Estimates, from a fitted model

For each compound: ML-estimated bulk modulus [GPa]; ML-estimated volume per atom [Å³]
FeHgO$_{2}$: 97, 13.74
Se6N2O11: 27.8, 14.95
Cd2Sn: 45.9, 25.5
Er$_{0.39}$Mn$_{1.61}$O$_{3}$: 169, 10.55
BaLaO$_{3}$: 93, 18.12
Cr$_{0.45}$C$_{0.55}$N$_{0.67}$: 105, 10.76
AgOs$_{2}$O$_{6}$: 205, 11.81
Y$_{2}$MnTiO$_{6}$: 163, 11.82